Estimates for ideal, clean interfaces

estimated r2SCAN+rVV10 predicts that the P$\bar{3}$m1 Ag$_{2}$F(01$\bar{1}$1)/P6$_{3}$/mmc Hf$_{2}$S(0001) interface has a work of separation of 3.9 J/m².
estimated r2SCAN+rVV10 predicts that the C2/c Cu$_{6}$Sn$_{5}$(110)/P6/mmm YCu$_{5}$(10$\bar{1}$0) interface has a work of separation of 2.71 J/m².